compound; functional; remark; hole barrier from the first layer into the second [eV]
Al₀.₁₂₅Ga₀.₈₇₅As₀.₈₁₂₅P₀.₁₈₇₅–In₀.₁₈₇₅Al₀.₁₈₇₅Ga₀.₆₂₅As heterointerface, (001) orientation, at the in-plane lattice constant of AlAs₀.₉₃₇₅P₀.₀₆₂₅; ML-HSE06 with spin–orbit coupling; this method failed a lab check; -0.1
Ge₀.₈₇₅Sn₀.₁₂₅–Si₀.₇₈₁₂₅Ge₀.₁₅₆₂₅Sn₀.₀₆₂₅ heterointerface, (001) orientation, at the in-plane lattice constant of Ge; ML-HSE06 with spin–orbit coupling; this method failed a lab check; 0.6
In₀.₂₅Al₀.₇₅As–In₀.₁₈₇₅Ga₀.₈₁₂₅As₀.₅₆₂₅P₀.₄₃₇₅ heterointerface, (001) orientation, at the in-plane lattice constant of InP; ML-HSE06 with spin–orbit coupling; this method failed a lab check; -0.4
InAs₀.₃₁₂₅P₀.₆₈₇₅–In₀.₄₃₇₅Al₀.₄₃₇₅Ga₀.₁₂₅As heterointerface, (001) orientation, at the in-plane lattice constant of GaAs; ML-HSE06 with spin–orbit coupling; this method failed a lab check; 0.0